| formula | space group | system | theory | remark | result |
|---|---|---|---|---|---|
| hexagonal Mg₃TcZr₂ | #194 | - | ML-r2SCAN meta-GGA | - | bulk modulus 82 GPa |
| Na2CrTi2S6 | C2/m | Br on S's site | ML-DD-RSH-CAM | further charges may be stable | transition level above valence band (+1/0) 1.18 eV |
| Si₀.₈₇₅Ge₀.₀₃₁₂₅Sn₀.₀₉₃₇₅/Si₀.₁₂₅Ge₀.₈₄₃₇₅Sn₀.₀₃₁₂₅ heterojunction (substrate: Si₀.₇₅Ge₀.₂₅(001)) | - | - | ML-HSE06 + spin-orbit coupling | this method failed a lab check | electron barrier from the first layer into the second 0.32 eV |
| amorphous N54Si21Al14Zr11 oxide | - | - | ML-r²SCAN+rVV10 | a learned potential made the glass | formation energy -2.12 eV/atom |
| AlAs₀.₃₇₅P₀.₆₂₅/In₀.₁₂₅Ga₀.₈₇₅As₀.₂₅P₀.₇₅ heterojunction (substrate: GaP(001)) | - | - | ML-HSE06 + spin-orbit coupling | this method failed a lab check | hole barrier from the first layer into the second -0.55 eV |
| orthorhombic BaGa₃Pt₂ | #63 | - | ML-r2SCAN meta-GGA | - | formation energy -0.83 eV per atom |
| orthorhombic GeSe₄Sr₂ | #40 | - | ML-r²SCAN+D4 | - | bulk modulus 32.8 GPa |
| amorphous hafnium-aluminum-selenium (17 at.% Hf, 13 at.% Al and 70 at.% Se) | - | - | ML-r²SCAN+rVV10 | a learned potential made the glass | formation energy -1.00 eV/atom |
| Al₂O₃–largely disordered NbPt interface | - | - | ML-r2SCAN meta-GGA | a learned potential made the glass; this method failed a lab check | effective work function 4.41 eV |
| tetragonal Fe₃O₂₂Se₁₀ | #131 | absolute temperature 300 K | ML-r2SCAN meta-GGA | - | isotopically pure lattice thermal conductivity 1.88 W/(m K) |
| B₀.₈Ca₀.₂O₁.₄ on Ge | - | - | ML-r²SCAN with hybrid band edges | a learned potential made the glass; this method failed a lab check | electron barrier 4.21 eV |
| crystalline AgHf on amorphous HfO2 | - | - | ML-r2SCAN meta-GGA | a learned potential made the glass; this method failed a lab check | effective work function 3.56 eV |
| tetragonal Ge₃Ti | #139 | - | ML-r2SCAN meta-GGA | - | formation energy -0.14 eV per atom |
| (112̄0)-oriented hexagonal CrNdSi₅ surface | #174 | - | ML-r2SCAN meta-GGA | - | work function 4.14 eV |
| orthorhombic InPd₂RhSn₂Y₃ | #38 | - | ML-r2SCAN meta-GGA | - | plasma frequency 3.40 eV |
| trigonal Au₂Cu₂KU | #164 | - | ML-r2SCAN meta-GGA | - | shear modulus 19.2 GPa |
| Im-3m W(110) on Fm-3m PbSe(110) | - | - | ML-r²SCAN+rVV10 with HSE06 band edges | this method failed a lab check | electron barrier -0.34 eV |
| Pm-3n Nb3Ge(100) on Fm-3m NaBr(100) | - | - | ML-r²SCAN+rVV10 | this method failed a lab check | work of separation 0.65 J/m² |
| (1 0 1̄)-oriented monoclinic Nb₂O₆Y surface | #12 | - | ML-r²SCAN+rVV10 | - | ionization potential 3.60 eV |
| trigonal CSb₃Sc₈Se₃ | #164 | - | ML-r2SCAN meta-GGA | - | predicted band gap 0.00 eV |
| LaGa2 on BAs(001) | - | - | ML-r2SCAN meta-GGA | - | interface energy 0.09 J/m² |
| tetragonal Al₂CoIr₃V₂ | #139 | - | ML-DFT (PBEsol) | - | predicted band gap 0.00 eV |
| orthorhombic Cs₂TiO₃ (cesium metatitanate) | #63 | O vacancy defect (Vac(O)) | ML-HSE06 hybrid DFT | further charges may be stable | transition level above valence band (+1/0) 3.81 eV |
| ZrRh₃(111)/BaTe(100) interface | - | - | ML-r²SCAN+rVV10 with HSE06 band edges | this method failed a lab check | electron barrier 0.32 eV |
| film of TiSi on H-terminated diamond(110) | - | - | ML-r2SCAN meta-GGA | - | interface energy 1.09 J/m² |
| trigonal HfO₂ (hafnium oxide) | #164 | H interstitial (Hᵢ) | ML-r²SCAN+rVV10 with HSE06 band edges | further charges may be stable | transition level above valence band (+1/0) 4.09 eV |
| Sc2HfN2 | Immm | - | ML-DFT (PBEsol) | - | bulk modulus 165 GPa |
| (1 0 1̄)-oriented pyroxene Ge₂NaO₆V surface | - | - | an ML model of the study of adsorption in HSE06+D4 (starting from r²SCAN+rVV10's structures) | - | adsorption energy of S by HSE06+D4 -0.17 eV |
| orthorhombic LaO₉Ta₂V | #23 | - | ML-r2SCAN meta-GGA | - | hole mass 3.03 m_e |
| rhombohedral CuS₃Sb | #148 | Cu-site Co (Co(Cu)), at the chemical potential limit most favorable to the defect | ML-r²SCAN+rVV10 with HSE06 band edges | further charges may be stable | formation energy with Fermi level in mid gap 0.10 eV |
| amorphous Zn61In22Sn17 oxide | - | - | ML-r2SCAN meta-GGA | a learned potential made the glass | static dielectric constant 14.4 |
| (1 1 1)-oriented cubic BPd surface | #221 | - | ML-r2SCAN meta-GGA | - | surface energy 0.99 J/m² |